Rough figures, taken from calculations and perturbed at random

Compound; Symmetry; System; Method; Remark; Result
3C-SiC; F-43m, cubic; boron at the silicon position neighboring boron at the silicon position (B_Si–B_Si); approximate HSE06; -; transition level above valence band (-1/-2) 0.78 eV
polar orthorhombic HfO2; Pca21, orthorhombic; strontium at the hafnium position neighboring nitrogen at the oxygen position (Sr_Hf–N_O); approximate HSE06; the host may rearrange around N_O–Sr_Hf(+3); transition level below conduction band (+3/+2) 4.87 eV